Machine-learning estimates for known or invented materials (not calculations):

We ran ML-DFT-r2SCAN on the (110) surface of HfGa3 (Pm-3m) and found that its work function Φ is 4.24 eV.
When cesium thallium iridium oxide (Cs$_2$Tl$_2$IrO$_4$) (C2/m, No. 12) is calculated with ML-DFT-HSE06, the predicted energy band gap is 1.49 eV.
We ran ML-r2SCAN+U on CrPaGe$_2$O$_8$ (I$\bar{4}$m2, No. 119) and found that its electron effective mass is 5.3 mₑ.
When Na(110) on ZnO(11−20) (wurtzite structure) is calculated with ML-r2SCAN+rVV10 with HSE06 band edges, the Schottky barrier to the conduction band is -0.41 eV.
We ran ML-r2SCAN+rVV10 with HSE06 band edges on Ag(001) on a rock salt-type KBr(001) substrate and found that its Schottky barrier to the conduction band is 2.16 eV.
When Br on Se's site in Cs2GaBTe2Se2 (P-1) is calculated with ML-r2SCAN+rVV10 with HSE06 band edges (remark: further charges may be stable), the E(+/0) - E$_{VBM}$ is 1.64 eV.
We ran ML-RPBE on the (001) face of Ce$_3$Cu$_3$Ga$_8$ intermetallic (Immm, No. 71) and found that its RPBE adsorption energy of CO is -1.12 eV.
When trigonal HfS$_2$(0001) on top of cubic Si(100) is calculated with ML-r2SCAN+rVV10 with HSE06 band edges, the valence band offset of the film with respect to the substrate is -0.80 eV.
When strontium zinc sulfide (SrZnS$_2$) (C2/m, No. 12) is calculated with ML-DFT-PBEsol, the bulk modulus K is 49.2 GPa.
We ran ML-r2SCAN+rVV10 with HSE06 band edges on I-4 Cu2ZnSnSe4(100) on I4/mmm BaO2(001) and found that its valence band offset of the film with respect to the substrate is 0.42 eV.
We ran ML-r2SCAN+rVV10 with HSE06 band edges on Ga(010) on a GeO$_2$(110) (rutile type) substrate and found that its Schottky barrier to the conduction band is 0.62 eV.
When the (110) BaTi$_9$C$_6$O$_6$ surface (C2/m, No. 12) is calculated with ML-DFT-r2SCAN, the surface energy γ is 1.10 J/m2.
We ran ML-DFT-r2SCAN on Ce$_2$PtIr intermetallic (F$\bar{4}$3m, No. 216) and found that its resistivity ρ at 300 K is 35.5 μΩ-cm.
When a CsCl-type PrCd(100)/rhombohedral CuAlO$_2$(01$\bar{1}$2) junction is calculated with ML-r2SCAN+rVV10 (remark: this method failed a lab check), the work of separation per unit area is 1.49 J/m2.
When Al0.3125Ga0.6875As0.5P0.5/Zn0.5625Cd0.1875Mg0.25Se on GaAs(110) is calculated with ML-HSE06+SOC (remark: this method failed a lab check), the valence band offset of the first layer with respect to the second layer is 0.75 eV.
When AlHfO$_x$N$_y$ glass (Al:Hf = 60:40, O:N = 60:40) is calculated with ML-r2SCAN+rVV10 (remark: a learned potential made the glass), the dens. is 6.37 g/cm^3.